Estimated by a model fitted to DFT

Within ML-r2SCAN+rVV10, tetragonal AgLaOS (001) covered by kesterite-type Cu₂ZnGeTe₄ (001) is found to have an ideal work of separation (W_sep) of 1.37 J m⁻².